Ba2CoWO6 (P-1), Co and W on each other's sites, charge: 0
functional: ML-r2SCAN+U
energy required to interchange two atoms on nearby lattice sites: 3.14 eV

tetragonal BaFe2P2 (I4/mmm, tetragonal), P_Fe–Fe_P double antisite, charge: 0
functional: ML-r²SCAN
energy required to interchange two atoms on nearby lattice sites: 4.51 eV

hexagonal SrIn5Sn (P63/mmc, hexagonal), In_Sn–Sn_In double antisite, charge: 0
functional: ML-r²SCAN
energy required to interchange two atoms on nearby lattice sites: 0.12 eV

tetragonal HfRhAu (I4mm, tetragonal), Au_Hf–Hf_Au double antisite, charge: 0
functional: ML-r²SCAN
energy required to interchange two atoms on nearby lattice sites: 2.07 eV

hexagonal triiron silicide (P63/mmc, hexagonal), Fe_Si–Si_Fe double antisite, charge: 0
functional: ML-r²SCAN
energy required to interchange two atoms on nearby lattice sites: 1.10 eV

NbFe4B2 (Cmmm), Fe and Nb on each other's sites, charge: 0
functional: ML-r²SCAN
energy required to interchange two atoms on nearby lattice sites: 1.80 eV

rhombohedral Sc5Ni2WO14 (R-3m, rhombohedral), Sc_W–W_Sc double antisite, charge: 0
functional: ML-r2SCAN+U
energy required to interchange two atoms on nearby lattice sites: 1.08 eV

filled Re3B-type V3PN, N_P–P_N double antisite, charge: 0
functional: ML-r²SCAN
energy required to interchange two atoms on nearby lattice sites: 2.97 eV

Zn5Te4Se (Imm2), Se and Te on each other's sites, charge: 0
functional: ML-r²SCAN
energy required to interchange two atoms on nearby lattice sites: -0.07 eV

tetragonal In2TeSe2 (I41md, tetragonal), In_Te–Te_In double antisite, charge: 0
functional: ML-r2SCAN+rVV10
energy required to interchange two atoms on nearby lattice sites: 3.52 eV

tetragonal HfPt5Sn (P4/mmm, tetragonal), Pt_Hf–Hf_Pt double antisite, charge: 0
functional: ML-r²SCAN
energy required to interchange two atoms on nearby lattice sites: 3.05 eV

trigonal Sr4Y2O9 (P-3c1, trigonal), Y_Sr–Sr_Y double antisite, charge: 0
functional: ML-r²SCAN
energy required to interchange two atoms on nearby lattice sites: 0.37 eV